Surrogate-model predictions

hexagonal Ru (10-11) deposited on tetragonal TaTe4 (110) by ML-r2SCAN+rVV10 → separation work 2.12 J m⁻²
tetragonal V3B2 (100) deposited on cubic Co2FeAl (111) by ML-r2SCAN+rVV10 → separation work 5.47 J m⁻²
trigonal NiTe2 (0001) deposited on hexagonal Pd2Si (10-10) by ML-r2SCAN+rVV10 → separation work 1.61 J m⁻²
cubic FeCo (110) deposited on cubic Li3Sb (111) by ML-r2SCAN+rVV10 (remark: this method failed a lab check: work of separation) → separation work 1.26 J m⁻²
monoclinic V2O5 (001) deposited on cubic BeSe (111)A by ML-r2SCAN+rVV10 → separation work 1.32 J m⁻²
trigonal SrSb2O6 (11-20) deposited on monoclinic Al2O3 (100) by ML-r2SCAN+rVV10 → separation work 1.63 J m⁻²
tetragonal Ni3P (101) deposited on cubic Cu (111) by ML-r2SCAN+rVV10 → separation work 3.23 J m⁻²
trigonal Sb2Te (0001) deposited on trigonal Mg4Nb2O9 (0001) by ML-r2SCAN+rVV10 (remark: this method failed a lab check: work of separation) → separation work 0.35 J m⁻²
Fm-3m Al(110) on I4/mcm CuAl2(101) by ML-r2SCAN+rVV10 → separation work 1.91 J m⁻²
rhombohedral SrCN2 (01-12) deposited on hexagonal K3P (10-10) by ML-r2SCAN+rVV10 → separation work 0.33 J m⁻²
hexagonal MoN (11-20) deposited on cubic VTc (111) by ML-r2SCAN+rVV10 → separation work 4.54 J m⁻²
cubic HoTl (100) deposited on tetragonal CaMoO4 (101) by ML-r2SCAN+rVV10 (remark: this method failed a lab check: work of separation) → separation work 2.12 J m⁻²
cubic Ni3Si (100) deposited on HfO2 (001) (Pbca) by ML-r2SCAN+rVV10 (remark: this method failed a lab check: work of separation) → separation work 2.09 J m⁻²
cubic LaZn (110) deposited on tetragonal WSi2 (101) by ML-r2SCAN+rVV10 → separation work 2.87 J m⁻²
cubic CuAu3 (100) deposited on cubic YbIn (100) by ML-r2SCAN+rVV10 → separation work 2.89 J m⁻²
cubic PrHg (111) deposited on hexagonal Ti2InN (0001) by ML-r2SCAN+rVV10 → separation work 2.78 J m⁻²
Sr (111)/Ta-ended Ta2N (0001) interface by ML-r2SCAN+rVV10 (remark: this method has passed no lab check, and failed one on pairs that react) → ideal work of separation (W_sep) 2.3 J m⁻²
orthorhombic Ta5B6 (111) deposited on hexagonal TaB2 (10-11) by ML-r2SCAN+rVV10 → separation work 3.62 J m⁻²
cubic AlAs (100) deposited on monoclinic NdS2 (100) by ML-r2SCAN+rVV10 → separation work 1.15 J m⁻²
hexagonal Ho (0001) deposited on rhombohedral Al4C3 (0001) by ML-r2SCAN+rVV10 (remark: this method failed a lab check: work of separation) → separation work 1.82 J m⁻²
tetragonal Ta2B (001) deposited on tetragonal AuI (001) by ML-r2SCAN+rVV10 (remark: this method failed a lab check: work of separation) → separation work 1.44 J m⁻²
Fm-3m LaBi(100) on P-3m1 Pr2O2S(0001) by ML-r2SCAN+rVV10 (remark: this method failed a lab check: work of separation) → separation work 0.76 J m⁻²
tetragonal PbTiO3 (210) deposited on tetragonal Cu2HgSiTe4 (001) by ML-r2SCAN+rVV10 → separation work 0.87 J m⁻²
tetragonal PdHg (101) deposited on cubic Co2MnSi (211) by ML-r2SCAN+rVV10 → separation work 2.75 J m⁻²
P63/mmc Os(0001) on P63/mmc Er(0001) by ML-r2SCAN+rVV10 → separation work 4.39 J m⁻²
orthorhombic Sr2Si (100) deposited on hexagonal ZnO (10-10) by ML-r2SCAN+rVV10 → separation work 1.64 J m⁻²
Pm-3m Fe4N(100) on P-6m2 GaSe(0001) by ML-r2SCAN+rVV10 (remark: this method failed a lab check: work of separation) → separation work 1.34 J m⁻²
orthorhombic SrCaSn (100) deposited on tetragonal GdVO4 (110) by ML-r2SCAN+rVV10 → separation work 1.07 J m⁻²
trigonal Li2ZrF6 (10-10) deposited on orthorhombic Rb2P3 (001) by ML-r2SCAN+rVV10 → separation work 0.23 J m⁻²
rhombohedral RbNdS2 (10-14) deposited on tetragonal AgAlTe2 (110) by ML-r2SCAN+rVV10 → separation work 0.47 J m⁻²
hexagonal TaGe2 (10-11) deposited on rhombohedral Sb2Te3 (0001) by ML-r2SCAN+rVV10 (remark: this method failed a lab check: work of separation) → separation work 0.97 J m⁻²
tetragonal GeO2 (100) deposited on tetragonal AgInSe2 (110) by ML-r2SCAN+rVV10 → separation work 0.47 J m⁻²